Hf₂Si₄Ni₆IrRu₂(100) (space group Pm) was studied in ML-r2SCAN meta-GGA, where its surface energy equals 2.35 J/m².
Within ML-r2SCAN meta-GGA, Sr₄Ca₃Al₉Ge₁₃N₃₁(12̄1) (space group P1̄) is found to have a surface energy of 1.65 J/m².
Cs₂GePdO₅(022̄7) (space group R3) was studied in ML-r²SCAN+rVV10, where its surface energy equals 0.51 J/m².
Within ML-r2SCAN meta-GGA, ScCuGe₂(001) (space group P4/nmm) is found to have a surface energy of 1.32 J/m².